Surrogate-model predictions

{"compound": "SiC", "space_group": "P63mc", "system": "Fe migration by the interstitial mechanism, 4H, charge +3", "method": "ML-predicted r2SCAN", "diffusion barrier [eV]": 2.56}
{"compound": "In2O3", "system": "+2 state of Mo(i), bixbyite", "method": "estimated HSE06", "diffusion barrier [eV]": 1.88}